Machine-learning estimates, not calculations

With estimated r2SCAN+rVV10, we obtain for Im-3m W(110) on a Pnma Ni2Si(100) substrate a work of separation per unit area of 4.76 J/m2.
With estimated r2SCAN+rVV10, we obtain for NiAl(110) in contact with RuO2(100) (remark: this method has passed no lab check, and failed one on pairs that react) an interface separation energy of 2.86 J/m2.